Learned estimates of DFT results for real and hypothetical materials (not calculations)

CsHf2Te4 (space group P2/m), (100)-oriented surface | ML-RPBE | OOH adsorption energy (RPBE): 2.95 eV
P6Re4Se3 (space group R3m), (01-18)-oriented surface | ML-RPBE | H adsorption energy (RPBE): -0.35 eV
Ga2IrPd23Zn7Zr14 (space group C2/m), (10-1)-oriented surface | ML-r2SCAN meta-GGA | F adsorption energy (r2SCAN): -2.33 eV
Co3Cr3Si10Zr5 (space group Pmn21), (010)-oriented surface | ML-RPBE | CO adsorption energy (RPBE): -1.69 eV
CFe2GdSi (space group Cmcm), (023)-oriented surface | ML-RPBE | OH adsorption energy (RPBE): -1.35 eV
AlCo2Ge2 (space group P-3m1), (0001)-oriented surface | ML-r2SCAN meta-GGA | H adsorption energy (r2SCAN): -0.12 eV
As2Ni4Y (space group P42/mnm), (301)-oriented surface | an ML model of the study of adsorption in HSE06+D4 (starting from r2SCAN's structures) | E_ads of CO (HSE06+D4): -2.31 eV
GaSe2Sn3Te2Ti4 (space group P21/m), (001)-oriented surface | ML-r2SCAN meta-GGA | F adsorption energy (r2SCAN): -0.70 eV
Ni2Nb2Ru (space group I4/mmm), (110) surface | an ML model of the study of adsorption in HSE06+D4 (starting from r2SCAN's structures) | adsorption energy of hydrogen from HSE06 with the D4 dispersion correction: -1.12 eV
Ga5Pt3Si (space group C2/c), (20-1)-oriented surface | an ML model of the study of adsorption in HSE06 (starting from r2SCAN's structures) | HSE06 adsorption energy of NH3: -0.86 eV
GeRh2 (space group Pnma), (201)-oriented surface | ML-RPBE | OH adsorption energy (RPBE): 0.31 eV
CuInSnTe4 (space group I-4), (100) surface | ML-RPBE | N adsorption energy (RPBE): 1.95 eV
AsC2GeNb4 (space group P-6m2), (11-20)-oriented surface | ML-r2SCAN meta-GGA | F adsorption energy (r2SCAN): -2.30 eV
Hf3MnSe6 (space group R-3), (01-12)-oriented surface | ML-RPBE | H adsorption energy (RPBE): -0.22 eV
Cu5LaPdTiZn (space group Cm), (20-1)-oriented surface | ML-RPBE | S adsorption energy (RPBE): -2.42 eV
Hf5Sb6Zr (space group C2/m), (31-1)-oriented surface | ML-RPBE | S adsorption energy (RPBE): -1.90 eV